Approximate values from a learned model for materials that may not exist

single-layer PdS$_{2}$ in contact with graphite / ML-r²SCAN+rVV10 / unrelaxed work of separation: 0.31 J/m²